Q: What does ML-r2SCAN give for a-Si–Al–Ti–O (25 at.% Si, 8.3 at.% Al, 1.4 at.% Ti and 65.3 at.% O) (remark: a learned potential made the glass)?
A: The formation energy per atom is -2.95 eV/atom.

Task: estimate the ML-r2SCAN+D3 result for amorphous Ge35Si5Sb5Se40Te15 (remark: a learned potential made the glass).
Answer: formation energy per atom -0.11 eV/atom

Q: What does ML-r2SCAN+D3 give for a-GaSbS (atomic ratio Ga:Sb:S = 14:22:64) (remark: a learned potential made the glass)?
A: The formation energy per atom is -0.34 eV/atom.

Q: What does ML-r2SCAN give for amorphous As58Ta30Ti12 oxide (remark: a learned potential made the glass)?
A: The formation energy per atom is -2.33 eV/atom.

Q: What does ML-r2SCAN+D3 give for a-GaAsSbS (atomic ratio Ga:As:Sb:S = 38:16:27:19) (remark: a learned potential made the glass)?
A: The formation energy per atom is -0.26 eV/atom.

Task: estimate the ML-r2SCAN result for a-Si–Sr–Y–O (25.2 at.% Si, 7.7 at.% Sr, 3.6 at.% Y and 63.5 at.% O) (remark: a learned potential made the glass).
Answer: formation energy per atom -3.11 eV/atom

Q: What does ML-r2SCAN+D3 give for a-GeSiAsSeS (atomic ratio Ge:Si:As:Se:S = 22:9:9:32:28) (remark: a learned potential made the glass)?
A: The formation energy per atom is -0.26 eV/atom.

Q: What does ML-r2SCAN give for a-Si–Sc–O (32.2 at.% Si, 1.3 at.% Sc and 66.4 at.% O) (remark: a learned potential made the glass)?
A: The formation energy per atom is -2.94 eV/atom.

Task: estimate the ML-r2SCAN result for a-Si–Mg–Ta–Al–O–N (13.5 at.% Si, 11.2 at.% Mg, 9.3 at.% Ta, 4.6 at.% Al, 47.2 at.% O and 14.1 at.% N) (remark: a learned potential made the glass).
Answer: formation energy per atom -2.48 eV/atom

Task: estimate the ML-r2SCAN+D3 result for a-GaSbSeS (atomic ratio Ga:Sb:Se:S = 44:4:11:41) (remark: a learned potential made the glass).
Answer: formation energy per atom -0.64 eV/atom

Q: What does ML-r2SCAN+D3 give for a-GaSiTeSe (atomic ratio Ga:Si:Te:Se = 10:8:19:63) (remark: a learned potential made the glass)?
A: The formation energy per atom is -0.19 eV/atom.

Q: What does ML-r2SCAN give for amorphous Sb80Y17Ti3 oxynitride with 7% N (remark: a learned potential made the glass)?
A: The formation energy per atom is -1.92 eV/atom.

Task: estimate the ML-r2SCAN result for amorphous Sb81Sc15Mg4 oxide (remark: a learned potential made the glass).
Answer: formation energy per atom -2.04 eV/atom

Q: What does ML-r2SCAN give for a-Si–Sc–Sr–O–N (22.7 at.% Si, 10.7 at.% Sc, 7.8 at.% Sr, 37.6 at.% O and 21.1 at.% N) (remark: a learned potential made the glass)?
A: The formation energy per atom is -2.50 eV/atom.

Task: estimate the ML-r2SCAN result for amorphous Si81Sr10Y9 oxide (remark: a learned potential made the glass).
Answer: formation energy per atom -3.04 eV/atom

Q: What does ML-r2SCAN give for a-Al–Si–Ba–O (27.8 at.% Al, 7.8 at.% Si, 3.5 at.% Ba and 60.9 at.% O) (remark: a learned potential made the glass)?
A: The formation energy per atom is -3.13 eV/atom.